Estimates from a network trained on simulations for known or invented materials:

| crystal | symmetry | functional | spin splitting of the valence band [meV] |
|---|---|---|---|
| Ta2SrTeO8 | C2/m | ML-r2SCAN with spin–orbit coupling | 0.00 |